Estimates, from a fitted model

ML-estimated energy gap [electron volts]:
FeZr2(SN)2 = 1.40
Co₄Ga₂O₁₁Sr₂ = 1.34
Tb₂BrCN₃ = 3.41
KAs₂B₃S₁₀ = 2.75
K0.8Rb0.2GdS2 [R-3m] = 3.76
Na6PS5Cl0.8Br0.2 = 3.45
Cu₀.₄Ni₀.₆BiO₂Br = 1.90
RbAsO₃ = 4.91